ML estimates (not simulated directly)

ML-r2SCAN+rVV10 run on CsSbOS2 (P212121), at 300 K finished: C_V = 1.24 MJ/(m³ K)